Approximate values: calculated results with some random noise added.

Estimated interface separation energy for P-43m Cu3NbS4(110) on P-4m2 Si3Ge(112) [diamond structure (110)] (approximate r2SCAN+rVV10): about 0.81 J m-2.
[approximate HSE] The energy of segregation to the interface from within Si0.25Ge0.75 for P substituting for Ge or Si at the interface of Ge grown on Si0.25Ge0.75(001) (1.59×10¹⁴ per cm²) (remark: the alloy is an ordered stand-in) is about -0.01 eV.
For a missing Al atom complexed with a N-on-O substitution (V_Al–N_O) in theta-alumina (remark: N_O–v_Al can rearrange into a lower defect), approximate PBE0 gives the donor level (+/0) above Ev as about 3.38 eV.
[approximate r2SCAN+rVV10 with HSE06 band edges] The conduction band offset ΔEc (positive if lower in BiTeI) for a vertical Mo0.5W0.5Te2/BiTeI heterostructure of monolayers (remark: unreliable, as it has next to no gap) is 1.82 eV.
